Neural-network predictions for possibly hypothetical materials

Mg3Nb3SbO13 in I212121 | ML-r2SCAN meta-GGA | static permittivity 19.2